Surrogate-model predictions for known or invented materials.

With ML-DFT-HSE06, we obtain for an Al_As center in LiAlAs2 (P-421m) (remark: further charges may be stable) a transition level above valence band (0/-1) of 0.94 eV.